Estimates, from a fitted model

# ML-estimated electrical resistivity [μΩ-cm]; ML-estimated Hill shear modulus [gigapascals]
Zn2Li2BaSi2 = 101 32.9
Sn12Ru4Ce = 159 47.8
AuCoSi (P63mc, #186) = 41.5 62
CoGa13 = 24.1 36.6
P0.1Mg0.9SnTb = 84 39.8
LaSn2Os3 = 171 65
Mn0.01Cr2Co0.99Te4 = 659 27.7